# A fitted model's guesses for possibly hypothetical materials

[ML-DFT-r2SCAN] Ce7Ti15CrGe9 (R3): lowest bare plasma energy over all polarisations = 1.12 eV
[ML-r2SCAN+rVV10] Ba3ScP3 (Pnma): calculated density = 4.13 g/cm3